crystal  method  remark  ΔE_v (Al0.625Ga0.375As0.6875P0.3125 relative to Si0.5Ge0.5) [eV]
Al0.625Ga0.375As0.6875P0.3125/SiGe (50% Ge) (substrate: Ge(110))  ML-HSE06+SOC  this method failed a lab check  -0.7